ML estimates for materials that may not exist (not calculations):

formula	space group	case	functional	remark	result
a-Ho0.5Ta0.5O1.71N0.19–InGaAs2 interface	-	-	ML-r²SCAN with hybrid band edges	a learned potential made the glass; this method failed a lab check; 4f levels left out	CBM of Ho0.5Ta0.5O1.71N0.19 relative to InGaAs2 2.30 eV
K2GaAlTe4	I-4	at 300 K	ML-r²SCAN+rVV10	-	isotope-pure lattice thermal conductivity (LTC) 0.53 W/(m·K)
SrScRh2 intermetallic	P4/mmm	-	ML-DFT-r2SCAN	-	α_V/3 at 300 K 12.0 ppm/°C
La2PtGa	Amm2	-	ML-DFT-r2SCAN	-	incompressibility 65 GPa
a-Ge0.6Zr0.4O2–Ge interface	-	-	ML-r²SCAN with hybrid band edges	a learned potential made the glass; this method failed a lab check	CBM of Ge0.6Zr0.4O2 relative to Ge 1.97 eV
bilayer LaF3	-	-	ML-r²SCAN+rVV10	this method failed a lab check	separation energy per unit area 0.409 J/m²
Sn	Fd-3m	dilute Ti impurity	ML-DFT-r2SCAN	-	heat of solution ΔH_sol from the pure element 1.63 eV
MgPd5Ag2 intermetallic	I4/mmm	-	ML-DFT-r2SCAN	-	estimated E_gap 0.00 eV
manganese zinc iron boride MnZn6Fe2B3	Pnma	(021)-oriented surface	ML-DFT-r2SCAN	-	vacuum work function 4.43 eV
Y2In on Si(111)	-	-	ML-DFT-r2SCAN	-	γ_int -0.30 J/m²
scandium vanadium cobalt boride ScV4Co12B16	C2/m	-	ML-DFT-r2SCAN	-	incompressibility 274 GPa
In0.4375Ga0.5625As/AlP on GaSb(001)	-	-	ML-HSE06 + SOC	this method failed a lab check	VBM of In0.4375Ga0.5625As relative to AlP 0.54 eV
Tl (0001) bonded to rock salt-structured VC (001)	-	-	ML-r²SCAN+rVV10	this method failed a lab check	interface separation energy 1.04 J/m²
sodium thorium sulfide NaTh2S3	P6_3/mmc	-	ML-DFT-PBEsol	-	ΔH_f -1.73 eV per atom
InGaAs (50% In)–In0.0625Al0.9375As0.125Sb0.875 heterointerface, (001) orientation, at the in-plane lattice constant of AlAs0.55Sb0.45	-	-	ML-HSE06 + SOC	this method failed a lab check	CBM of In0.0625Al0.9375As0.125Sb0.875 relative to In0.5Ga0.5As 0.87 eV
strontium vanadium iridium oxide SrVIrO6	P-31c	at 300 K	ML-DFT-r2SCAN	-	isotope-pure lattice thermal conductivity (LTC) 3.4 W/(m·K)